BiEu2 in I4/mmm, no. 139, (101) surface plane; ML-r²SCAN+rVV10; tensile surface stress averaged over directions: 0.32 N/m
ZnBeP2 in Cmcm, no. 63; ML-r²SCAN; plasmonic quality −ε1/ε2 at 633 nm: 0.02
PtBa4S5 in I4, no. 79; ML-r²SCAN+rVV10; distance to the next conduction band: 0.96 eV
Be6V10C in P-31m, no. 162; ML-r²SCAN (remark: probably metallic, and in good metals electrons carry most of the heat); minimum lattice thermal conductivity: 1.98 W/(m K)